Estimates, from a fitted model

compound | ML-estimated E_g [electron-volts]
Ru2LiRb3O8 is 1.53
Ga1.5Ag1.16Se1.84 is 1.50
La3CsGeO7 (P6_3) is 4.94
KTa0.3Nb2.7Te2O12 is 3.54
TbNb2BiO8 is 3.42
Cd4Si0.04Ge0.96S6Co0.005 is 2.53
Nd2Pt2Se0.75S6.25 is 1.18
Pr0.25Zr0.75Cl3 is 1.51
InCe3NaO8 is 3.01
NiBa2Si2Se6O is 1.85
CrGe2SbTe5 is 0.25
SnRb2I5F is 1.37
Sb4Pb9S15 is 1.29
Pb3Bi2K12Br24 is 2.87
Ba2LaInS5 is 3.00
KNb3Se2O3.96S8.04 is 1.79
FeMn3Rb2O8 is 1.30
NaScS2O6 (Pnma) is 5.78
BiInLa4S9 is 1.81
In0.59Ga0.41CuSe0.12S1.88 is 1.77
Li0.55Ag0.45GaSe2 is 2.31
Te0.32Se0.68 is 1.21
ZnGdO3 is 4.09
MnBaS2O8 is 6.08
C21.9Fe0.1O12S2 is 2.96
PbBi2GeSe6 is 0.60
RbNb3O8 is 3.61
NaOH6C6N4 is 3.22
KO0.9F0.1 is 3.55
NbV2CeO8 is 1.58
BaLi2Si0.3Sn0.7S4 is 3.23
LiCl0.2F0.8 is 10.47